Approximate values: calculated results with some random noise added.

When sulfur substituted for arsenic at the interface of Al0.25Ga0.75As grown on GaAs(001) (sheet concentration of 1.56×10¹⁴ atoms/cm²) is treated with approximate r²SCAN, the E_seg (relative to bulk Al0.25Ga0.75As) is about 0.08 eV.
Estimated activation barrier for migration along the (0 1 0) plane (upper bound) for Pt migration by the interstitial mechanism in HfZrO4 (Pc, ordered ferroelectric, charge +2) (approximate r²SCAN): about 2.4 eV.
What does approximate r²SCAN with HSE06 band edges give for the Schottky barrier height for holes of hafnium monosilicide in contact with α-Ga2O3(11-20) (remark: this method failed its lab check)? about 4.55 eV.
Approximate r²SCAN | Ti migration by the interstitial mechanism in HfSiO4 (I41/amd, zircon-type, charge +4) (remark: r2SCAN's barrier changed by +0.55 eV from the smaller supercell to the larger, so it may not be converged in the cell's size) | E_mig along [0 0 1] | about 0.82 eV
This section concerns a defect pair of tin on a lattice site and nitrogen on a lattice site (SnSi–NSi) in c-Si, whose minimum computed energy of the pair at 4.52 Å relative to the pair at its shortest separation (total charge +1) in approximate r²SCAN is 0.48 eV.
With the approximate HSE functional, the Eb (neutral pair from neutral constituents, isolated defects minus complex) for a defect pair of interstitial copper and a barium dopant on a hafnium site (Cu(i)–Ba(Hf)) in m-HfO2 (remark: the host may rearrange around Ba_Hf(0)) works out to about 5.50 eV.
Modelling La on Hf's site next to Ta on Hf's site in HfO2 (Pca21) with approximate r²SCAN, one finds that the Eb ((La(Hf)–Ta(Hf))⁰ from La(Hf)⁻ + Ta(Hf)⁺, isolated defects minus complex) is 0.46 eV.
In approximate HSE, the Eb (neutral pair from neutral constituents, isolated defects minus complex) associated with Se on P's site next to Si on In's site in zinc-blende InP (F-43m) is -0.6 eV.
Turning to the P-4m2 InGaAs2(100) [zincblende (110)]/I-42d silica(100) interface, the approximate r²SCAN+rVV10 work of separation (WoS) amounts to 1.9 J/m2.
Within approximate r²SCAN, the unrelaxed Wad for a-ZrO2 with a crystalline Ta3ZrC4 overlayer, interfacial oxygen 2 nm⁻² (remark: a learned potential made the glass) comes to about 4.5 J/m2.
